Estimated by a model fitted to DFT

Within surrogate r2SCAN+rVV10, a TiC (100) (Fm-3m)/Ga2AsP (001) (P-4m2) [zincblende (100)] stack (remark: this method failed a lab check: work of separation) is found to have a work of separation of 1.07 J/m².

Fm-3m Na2Se(111) on Immm Li2PdO2(001) was studied in surrogate r2SCAN+rVV10, where its work of separation equals 0.41 J/m².

a VH2 (111) (Fm-3m)/Si3N4 (10-10) (P63/m) stack was studied in surrogate r2SCAN+rVV10 (remark: this method failed a lab check: work of separation), where its work of separation equals 2.17 J/m².

F-43m SiGe(110) on P63/mmc LiO(0001) was studied in surrogate r2SCAN+rVV10, where its work of separation equals 0.73 J/m².

Li(110) on In2O3(11−20) (corundum structure) was studied in surrogate r2SCAN+rVV10 (remark: this method failed a lab check: a work of adhesion's change between two substrates), where its work of separation equals 2.88 J/m².

Within surrogate r2SCAN+rVV10, Pm-3m BaNbO3(111) on Im-3m W(111) is found to have a work of separation of 2.94 J/m².

a MoGe2 (101) (Pnma)/Zr3GeO8 (001) (I-42m) stack was studied in surrogate r2SCAN+rVV10 (remark: this method failed a lab check: work of separation), where its work of separation equals 1.32 J/m².

Within surrogate r2SCAN+rVV10, a ScAl3C3 (10-12) (P63/mmc)/MoSe2 (0001) (P63/mmc) stack is found to have a work of separation of 0.85 J/m².